Estimated by a model fitted to DFT

MgO(100) grown on IrAs₃(100) | estimated r2SCAN+rVV10 | separation work 0.37 J m-2
FePt(101) grown on Ge(110) | estimated r2SCAN+rVV10 (remark: this method failed a lab check: work of separation) | separation work 2.52 J m-2